Fe₄H₁₈B₂P₂ in No. 14 was studied in ML-r2SCAN+rVV10, where its effective mass of electrons equals 3.5 m_e.